Estimated by a model fitted to DFT

We ran ML-estimated HSE06 hybrid DFT on a Ta_Hf-Ti_Hf pair in baddeleyite-type HfO2 (remark: shallow levels aren't counted) and found that its transition level above valence band (+2/+1) is 0.11 eV.
When Be on Si's site next to O on Si's site in 3C-SiC (space group F-43m) is calculated with ML-predicted HSE06 hybrid DFT (remark: shallow levels aren't counted), the transition level above valence band (-1/-2) is 2.18 eV.